Au2HS2 in P21/c was studied in ML-r2SCAN meta-GGA, where its elastic shear modulus equals 10.6 GPa.

Sc$_{14}$Sn$_{4}$B$_{18}$N$_{3}$ in R$\bar{3}$m was studied in ML-r2SCAN meta-GGA, where its elastic shear modulus equals 129 GPa.

Within ML-r2SCAN+rVV10, CdSe in P2/c is found to have an elastic shear modulus of 13.3 GPa.

Within ML-r2SCAN+rVV10, ordered Cd$_{0.75}$Zn$_{0.25}$Te in P$\bar{4}$3m is found to have an elastic shear modulus of 15.5 GPa.

Within ML-r2SCAN meta-GGA, Cs2FeC2 in P-3m1 is found to have an elastic shear modulus of 13.6 GPa.

LaMgNTe in P4/nmm was studied in ML-r2SCAN+rVV10, where its elastic shear modulus equals 31.9 GPa.

Within ML-r2SCAN+rVV10, AlTa$_{3}$O$_{9}$ in P2$_{1}$ is found to have an elastic shear modulus of 72 GPa.

Within ML-r2SCAN+rVV10, ordered RbYTe$_{1.75}$Se$_{0.25}$ in Ibca is found to have an elastic shear modulus of 19.3 GPa.

Pt$_{4}$Al in I4/m was studied in ML-r2SCAN meta-GGA, where its elastic shear modulus equals 64 GPa.

Within ML-r2SCAN meta-GGA, Ni$_{2}$Te$_{3}$ in R$\bar{3}$c is found to have an elastic shear modulus of 31.9 GPa.

CsAcMgTe$_{3}$ in P2$_{1}$/m was studied in ML-r2SCAN+rVV10, where its elastic shear modulus equals 9.7 GPa.

Within ML-r2SCAN meta-GGA, ZrRhCuIn in F-43m is found to have an elastic shear modulus of 41.0 GPa.

Within ML-r2SCAN meta-GGA, Sc$_{4}$Cu$_{3}$Ni$_{5}$Sn$_{3}$Pt$_{9}$ in Pnma is found to have an elastic shear modulus of 63 GPa.

RbTlCdTe$_{3}$ in Cc was studied in ML-r2SCAN meta-GGA, where its elastic shear modulus equals 7.5 GPa.

Within ML-r2SCAN meta-GGA, Rb$_{6}$Tl$_{6}$Pd$_{4}$WO$_{22}$ in R3m is found to have an elastic shear modulus of 34.2 GPa.

Na$_{2}$Mn(CO$_{3}$)$_{2}$ in R$\bar{3}$ was studied in ML-r2SCAN+U, where its elastic shear modulus equals 29.1 GPa.

Within ML-r2SCAN meta-GGA, SrMg$_{2}$Zn$_{3}$GaAu$_{2}$ in P$\bar{6}$m2 is found to have an elastic shear modulus of 27.7 GPa.

Within ML-r2SCAN meta-GGA, ZnMoP$_{2}$ in P6$_{3}$/mmc is found to have an elastic shear modulus of 77 GPa.

Within ML-r2SCAN meta-GGA, DyCaSnN in P$\bar{6}$m2 is found to have an elastic shear modulus of 48.8 GPa.

Within ML-DFT (PBEsol), HfRhSc$_{4}$ in F$\bar{4}$3m is found to have an elastic shear modulus of 31.0 GPa.

EuCoZn$_{2}$ in Cmcm was studied in ML-r2SCAN meta-GGA, where its elastic shear modulus equals 27.1 GPa.

Al$_{2}$TaSe$_{4}$ in P$\bar{3}$m1 was studied in ML-r2SCAN+rVV10, where its elastic shear modulus equals 21.2 GPa.

Cd$_{2}$Al$_{2}$Te$_{5}$ in Pmn2$_{1}$ was studied in ML-r2SCAN meta-GGA, where its elastic shear modulus equals 14.7 GPa.

Within ML-r2SCAN meta-GGA, Pd2Au2In in C2/m is found to have an elastic shear modulus of 31.3 GPa.